Q: What does ML-r2SCAN+rVV10 give for amorphous Ti44In16As29Se11 (remark: a learned potential made the glass)?
A: The Young's modulus is 75 GPa.

Task: estimate the ML-HSE06 + SOC result for the junction between Al0.0625Ga0.9375As0.1875Sb0.8125 and Al0.75In0.25Sb, pseudomorphic on GaSb(110) (remark: this method failed a lab check).
Answer: electron barrier from the first layer into the second 0.6 eV

Task: estimate the ML-BEEF-vdW, on RPBE's structures result for the ThNi2In(001) surface (space group Pmma).
Answer: adsorption energy of H by BEEF-vdW -0.3 eV

Task: estimate the ML-r2SCAN with HSE06 band edges result for a Na interstitial defect (Na_i) in ZnPbO3 (space group C2/c) (in the growth that favours it most) (remark: further charges may be stable).
Answer: formation energy with Fermi level in mid gap 0.6 eV

Task: estimate the ML-HSE06 result for a missing Ni atom (VNi) in NiSi3P4 (space group Pmn2_1) (remark: further charges may be stable).
Answer: transition level above valence band (0/-1) 0.2 eV

Task: estimate the ML-r2SCAN+rVV10 result for the (110) surface of ZnSiSb2 (space group I-42d).
Answer: ionization energy 4.9 eV

Q: What does ML-HSE06 give for a missing H atom (VH) in C8H4F3K (space group P2_1/c) (remark: further charges may be stable)?
A: The transition level above valence band (+1/0) is 1.8 eV.

Q: What does ML-r2SCAN give for LaYCu2O4 (space group P-3m1)?
A: The bulk modulus is 113 GPa.

Task: estimate the ML-HSE06 + SOC result for the junction between Zn0.4375Cd0.125Mg0.4375S0.6875Te0.3125 and MgSe0.6875S0.3125, pseudomorphic on MgSe(001) (remark: this method failed a lab check).
Answer: electron barrier from the first layer into the second 0.3 eV

Q: What does ML-r2SCAN+rVV10 give for amorphous P51Co29Ge20 oxide (remark: a learned potential made the glass)?
A: The density is 3.3 g/cm³.

Task: estimate the ML-r2SCAN+rVV10 result for Cs3TaTeSe3 (space group R3m).
Answer: hole mass 2.2 m_e

Q: What does ML-r2SCAN with HSE06 band edges give for a Na interstitial defect (Na_i) in Ag3Sn2Si3P6 (space group I-43m) (in the growth that favours it most) (remark: further charges may be stable)?
A: The formation energy with Fermi level in mid gap is 2.0 eV.

Q: What does ML-r2SCAN give for ZnNi4Al5 (space group P4/mmm)?
A: The shear modulus is 69 GPa.

Q: What does ML-r2SCAN give for CaHo6Ge3Pb2O18 (space group R3)?
A: The static dielectric constant is 22.

Task: estimate the ML-r2SCAN+rVV10 result for CdPt2Pb3Br12 (space group P-1).
Answer: hole mass 4 m_e

Task: estimate the ML-r2SCAN result for VCdAl2 (space group I-4m2).
Answer: bulk modulus 101 GPa